Estimated by a model fitted to DFT

Task: estimate the ML-r2SCAN+rVV10 result for Pm-3m NbRh3(100) on Pm-3m YMg(110).
Answer: ideal work of separation (W_sep) 3.98 J m⁻²

Task: estimate the ML-r2SCAN+rVV10 result for tetragonal ZrO2(100) covered by hexagonal WC(11-20) (remark: this method failed a lab check: work of separation).
Answer: ideal work of separation (W_sep) 2.44 J m⁻²

Task: estimate the ML-r2SCAN+rVV10 result for rhombohedral Bi(01-12) covered by monoclinic Pt3Si(10-1).
Answer: ideal work of separation (W_sep) 1.72 J m⁻²

Task: estimate the ML-r2SCAN+rVV10 result for hexagonal TaSi2(10-11) covered by cubic TbMg(100).
Answer: ideal work of separation (W_sep) 3.2 J m⁻²

Task: estimate the ML-r2SCAN+rVV10 result for monoclinic TiS3(101) covered by orthorhombic ZrGe2(010) (remark: this method failed a lab check: work of separation).
Answer: ideal work of separation (W_sep) 2.01 J m⁻²

Task: estimate the ML-r2SCAN+rVV10 result for Fm-3m Au(111) on P42/mnm V8N(100).
Answer: ideal work of separation (W_sep) 4.2 J m⁻²

Q: What does ML-r2SCAN+rVV10 give for trigonal SrMg2Sb2(0001) covered by hexagonal Ti2GaC(0001) (remark: this method failed a lab check: work of separation)?
A: The ideal work of separation (W_sep) is 2.26 J m⁻².

Task: estimate the ML-r2SCAN+rVV10 result for C2/m In2Ge2O7(111) on I4/mcm BaTe2(100).
Answer: ideal work of separation (W_sep) 0.76 J m⁻²

Task: estimate the ML-r2SCAN+rVV10 result for tetragonal BaMoO4(001) covered by hexagonal Nb2AlC(0001) (remark: this method failed a lab check: work of separation).
Answer: ideal work of separation (W_sep) 2.06 J m⁻²

Task: estimate the ML-r2SCAN+rVV10 result for orthorhombic PbO(100) covered by cubic TlCl(110).
Answer: ideal work of separation (W_sep) 0.34 J m⁻²

Q: What does ML-r2SCAN+rVV10 give for I-4 Zr3Te(100) on Pm-3m Ti3AlN(100)?
A: The ideal work of separation (W_sep) is 2.86 J m⁻².

Q: What does ML-r2SCAN+rVV10 give for trigonal Ta2C(01-11) covered by cubic PrPt2(100)?
A: The ideal work of separation (W_sep) is 3.64 J m⁻².

Task: estimate the ML-r2SCAN+rVV10 result for trigonal Mg3Nb6O11(11-20) covered by cubic Sc3InN(110) (remark: this method failed a lab check: work of separation).
Answer: ideal work of separation (W_sep) 2.78 J m⁻²

Task: estimate the ML-r2SCAN+rVV10 result for orthorhombic LaAsTe(001) covered by W(110) (Im-3m) (remark: this method failed a lab check: work of separation).
Answer: ideal work of separation (W_sep) 1.88 J m⁻²

Task: estimate the ML-r2SCAN+rVV10 result for Cmcm Hf3AlN(001) on Pbca PdS2(001) (remark: this method failed a lab check: work of separation).
Answer: ideal work of separation (W_sep) 2.54 J m⁻²

Q: What does ML-r2SCAN+rVV10 give for cubic TlBr(100) covered by cubic TiIr3(110) (remark: this method failed a lab check: work of separation)?
A: The ideal work of separation (W_sep) is 1.06 J m⁻².

Task: estimate the ML-r2SCAN+rVV10 result for cubic ScSb(100) covered by cubic Cr(111).
Answer: ideal work of separation (W_sep) 2.06 J m⁻²

Q: What does ML-r2SCAN+rVV10 give for rhombohedral B6P(10-11) covered by cubic BaSnO3(110)?
A: The ideal work of separation (W_sep) is 3.29 J m⁻².

Q: What does ML-r2SCAN+rVV10 give for cubic Co(110) covered by orthorhombic Nb5B6(010)?
A: The ideal work of separation (W_sep) is 4.21 J m⁻².

Q: What does ML-r2SCAN+rVV10 give for tetragonal ZnF2(100) covered by tetragonal MnF2(100)?
A: The ideal work of separation (W_sep) is 1.5 J m⁻².

Q: What does ML-r2SCAN+rVV10 give for I4/mmm MoSi2(101) on I4/mmm Dy2O2Te(101) (remark: this method failed a lab check: work of separation)?
A: The ideal work of separation (W_sep) is 1.28 J m⁻².

Q: What does ML-r2SCAN+rVV10 give for trigonal Ta2C(10-10) covered by tetragonal La2BiO2(101)?
A: The ideal work of separation (W_sep) is 2.35 J m⁻².

Q: What does ML-r2SCAN+rVV10 give for cubic CsAu(110) covered by monoclinic MnPS3(001)?
A: The ideal work of separation (W_sep) is 0.36 J m⁻².

Task: estimate the ML-r2SCAN+rVV10 result for the TaC(001) (rock salt type)–Ni(001) interface (remark: this method has passed no lab check, and failed one on pairs that react).
Answer: separation work 3.45 J m⁻²

Task: estimate the ML-r2SCAN+rVV10 result for cubic AlP(110) covered by cubic Ca3BiN(110).
Answer: ideal work of separation (W_sep) 0.87 J m⁻²

Q: What does ML-r2SCAN+rVV10 give for cubic LuRh2(110) covered by tetragonal NbP(103)?
A: The ideal work of separation (W_sep) is 3.53 J m⁻².

Q: What does ML-r2SCAN+rVV10 give for tetragonal In(101) covered by tetragonal Nb21S8(110)?
A: The ideal work of separation (W_sep) is 2.95 J m⁻².

Q: What does ML-r2SCAN+rVV10 give for cubic VN(100) covered by cubic FeNi3(111)?
A: The ideal work of separation (W_sep) is 2.71 J m⁻².

Q: What does ML-r2SCAN+rVV10 give for tetragonal Ba2ZrS4(001) covered by orthorhombic MoP2(021) (remark: this method failed a lab check: work of separation)?
A: The ideal work of separation (W_sep) is 0.72 J m⁻².

Task: estimate the ML-r2SCAN+rVV10 result for P63/mmc Ti(0001) on R-3m Bi(0001).
Answer: ideal work of separation (W_sep) 1.86 J m⁻²

Q: What does ML-r2SCAN+rVV10 give for the SrSnO3(001) (orthorhombic perovskite type)–CuAu(101) interface (remark: this method failed a lab check: a work of adhesion's change between two substrates)?
A: The separation work is 1.26 J m⁻².

Q: What does ML-r2SCAN+rVV10 give for cubic HfRu(111) covered by cubic PrB6(111)?
A: The ideal work of separation (W_sep) is 3.42 J m⁻².